Machine-learning estimates for materials that may not exist (not first-principles results):

| Crystal | Symmetry | Theory | Result |
|---|---|---|---|
| CuSi2O5 | P21/c | ML-r2SCAN+U | effective hole mass 14 m0 |
| FrPuO6 | R-3m | ML-r2SCAN+U | effective hole mass 5 m0 |
| H$_{27}$C$_{22}$S$_{2}$NO$_{11}$ | P$\bar{1}$ | ML-r2SCAN+rVV10 | effective hole mass 12 m0 |
| Ba$_{2}$SrW$_{6}$O$_{18}$ | P2$_{1}$ | ML-r2SCAN+U | effective hole mass 4 m0 |
| Ge$_{3}$SO$_{2}$ | Cmc2$_{1}$ | ML-r2SCAN+rVV10 | effective hole mass 0.9 m0 |
| ScUTl4Se6S | P-1 | ML-r²SCAN | effective hole mass 0.8 m0 |
| HfZrSe6 | Pm | ML-r2SCAN+rVV10 | effective hole mass 0.6 m0 |
| C$_{7}$H$_{14}$Br$_{2}$Te$_{3}$ | Pmn2$_{1}$ | ML-r2SCAN+rVV10 | effective hole mass 1.8 m0 |
| Ba$_{3}$Cd$_{2}$TeSe$_{4}$ | P$\bar{1}$ | ML-r2SCAN+rVV10 | effective hole mass 0.9 m0 |
| SnTe(NO4)2 | P21/m | ML-r2SCAN+U | effective hole mass 4 m0 |
| MgZrAs$_{2}$Se$_{6}$ | P1 | ML-r2SCAN, averaged at 300 K, over all directions | avg. m$_{h}$* 0.9 m0 |
| KTlIrF$_{6}$ | C2 | ML-r²SCAN | effective hole mass 15 m0 |
| C$_{18}$H$_{14}$BrNO$_{2}$ | P$\bar{1}$ | ML-r2SCAN+rVV10 | effective hole mass 9 m0 |
| H3 Li2 O3 Rb1 | No. 11 | ML-r²SCAN | effective hole mass 6 m0 |
| Rb3Sr2Lu5Mo6O29 | C2/m | ML-r²SCAN | effective hole mass 6 m0 |
| TiTa$_{2}$O$_{6}$ | C2/m | ML-r2SCAN+U | effective hole mass 1.6 m0 |
| GeCl4 | P21/c | ML-r2SCAN+rVV10 | effective hole mass 8 m0 |
| KBa3Sn2Mo6As3O33 | Pm | ML-r²SCAN | effective hole mass 12 m0 |
| C$_{30}$H$_{40}$Cl$_{2}$O$_{2}$S$_{2}$ | P$\bar{1}$ | ML-r2SCAN+rVV10 | effective hole mass 9 m0 |
| K$_{2}$NaInF$_{6}$ | Fm$\bar{3}$m | ML-r²SCAN | effective hole mass 5 m0 |
| Bi$_{2}$ScAlO$_{6}$ | R3 | ML-r2SCAN+U | effective hole mass 2.9 m0 |
| RbSbSe$_{3}$ | P2$_{1}$/c | ML-r2SCAN+rVV10 | effective hole mass 1.2 m0 |
| Cl | Cmce | ML-r2SCAN+rVV10 | effective hole mass 2.7 m0 |
| Cs$_{2}$VI$_{4}$Cl$_{2}$ | P$\bar{1}$ | ML-r2SCAN+U+rVV10 | effective hole mass 1.5 m0 |
| GaCuAgTe7AuS6 | P-1 | ML-r2SCAN+rVV10 | effective hole mass 1.1 m0 |
| Na$_{6}$P$_{4}$O$_{10}$·4H$_{2}$O | P$\bar{1}$ | ML-r²SCAN | effective hole mass 12 m0 |
| Er$_{4}$O$_{4}$S$_{3}$ | Amm2 | ML-r2SCAN+U | effective hole mass 0.8 m0 |
| Na$_{4}$SiGeH$_{12}$ | P4$_{2}$/mnm | ML-r²SCAN | effective hole mass 1.3 m0 |
| C$_{2}$H$_{12}$O$_{4}$Te | P$\bar{3}$ | ML-r2SCAN+rVV10 | effective hole mass 4 m0 |
| LiLaTe$_{2}$ | C2 | ML-r2SCAN+rVV10 | effective hole mass 0.7 m0 |
| NaDyNiWO$_{6}$ | P2$_{1}$ | ML-r2SCAN+U | effective hole mass 6 m0 |